ML-DFT (r2SCAN) predicts that the (210) surface plane of SeZn (F-43m, #216) has a VBM depth below vacuum of 5.75 eV.
ML-r2SCAN+rVV10 predicts that the (110) surface plane of Ag3PSe4 (Pmn2_1, #31) has a VBM depth below vacuum of 5.30 eV.